Within ML-r2SCAN meta-GGA, rhombohedral MgN<sub>2</sub>Zr [No. 166] is found to have a phonon free energy at 1000 K of -190 meV per atom. orthorhombic Si<sub>5</sub>H<sub>24</sub>C<sub>5</sub>S<sub>2</sub>N<sub>4</sub> [No. 47] was studied in ML-r2SCAN meta-GGA, where its phonon free energy at 1000 K equals 32 meV per atom. Within ML-r2SCAN meta-GGA, rhombohedral B<sub>6</sub>HfO<sub>18</sub>Sr<sub>6</sub>Zn [No. 148] is found to have a phonon free energy at 1000 K of -187 meV per atom. Within ML-r2SCAN+U, orthorhombic CrKO<sub>4</sub>Sr [No. 62] is found to have a phonon free energy at 1000 K of -281 meV per atom. Within ML-r2SCAN meta-GGA, cubic K<sub>2</sub>O<sub>6</sub>PuY [No. 225] is found to have a phonon free energy at 1000 K of -286 meV per atom. Within ML-r2SCAN meta-GGA, trigonal BiFe<sub>2</sub>Rb<sub>2</sub>S<sub>20</sub>Sb<sub>10</sub> [No. 164] is found to have a phonon free energy at 1000 K of -426 meV per atom. Within ML-r2SCAN meta-GGA, Hf7HoNi15Sb16 [I4/mmm] is found to have a phonon free energy at 1000 K of -433 meV per atom. tetragonal HfKO<sub>4</sub> [No. 88] was studied in ML-r2SCAN meta-GGA, where its phonon free energy at 1000 K equals -280 meV per atom. Li2PaRuO6 [P-1] was studied in ML-r2SCAN meta-GGA, where its phonon free energy at 1000 K equals -213 meV per atom. SrCa2CuF8 [P-1] was studied in ML-r2SCAN meta-GGA, where its phonon free energy at 1000 K equals -301 meV per atom. Within ML-r2SCAN+rVV10, rhombohedral Cd<sub>4</sub>S<sub>11</sub>Se<sub>5</sub>Y<sub>8</sub> [No. 160] is found to have a phonon free energy at 1000 K of -398 meV per atom. Within ML-r2SCAN+rVV10, orthorhombic Rb<sub>2</sub>Se<sub>4</sub>SiZn [No. 70] is found to have a phonon free energy at 1000 K of -478 meV per atom. Within ML-r2SCAN+rVV10, orthorhombic Ag<sub>2</sub>Ca<sub>7</sub>S<sub>12</sub>Sn<sub>2</sub>W [No. 44] is found to have a phonon free energy at 1000 K of -389 meV per atom. Within ML-r2SCAN meta-GGA, triclinic CuF<sub>6</sub>Se [No. 2] is found to have a phonon free energy at 1000 K of -296 meV per atom. orthorhombic BaS<sub>4</sub>Y<sub>2</sub> [No. 62] was studied in ML-r2SCAN+rVV10, where its phonon free energy at 1000 K equals -373 meV per atom. Within ML-r2SCAN meta-GGA, monoclinic CdHfO<sub>5</sub>Si [No. 15] is found to have a phonon free energy at 1000 K of -215 meV per atom.